Estimated by a model fitted to DFT

We ran surrogate r2SCAN+rVV10 on the 2H-AgAlO2 (10-10)/1:2 ordered perovskite Ba3MgNb2O9 (10-12) interface and found that its work of interfacial separation is 1.15 J/m2.
When the trigonal BaMg2Sb2 (0001)/trigonal HfS2 (0001) interface is calculated with surrogate r2SCAN+rVV10, the work of interfacial separation is 0.44 J/m2.
When the rhombohedral RbTbSe2 (0001)/hexagonal MoSe2 (0001) interface is calculated with surrogate r2SCAN+rVV10, the work of interfacial separation is 0.26 J/m2.
We ran surrogate r2SCAN+rVV10 on the interface between W (110) and TaSi2 (11−21) (remark: this method has passed no lab check, and failed one on pairs that react) and found that its work of separation (WoS) is 4.58 J/m2.
We ran surrogate r2SCAN+rVV10 on the cubic AuZn (110)/cubic FeRh (111) interface and found that its work of interfacial separation is 2.82 J/m2.
We ran surrogate r2SCAN+rVV10 on the hexagonal Nb2GaC (0001)/tetragonal Zr5Te4 (100) interface and found that its work of interfacial separation is 1.96 J/m2.
When Ga(010) on AlF3(01−12) (rhombohedral trifluoride structure) is calculated with surrogate r2SCAN+rVV10 (remark: this method failed a lab check: a work of adhesion's change between two substrates), the work of separation (WoS) is 0.33 J/m2.
We ran surrogate r2SCAN+rVV10 on the SiO2 (001) (I-42d)/4H-CdBr2 (0001) interface and found that its work of interfacial separation is 0.48 J/m2.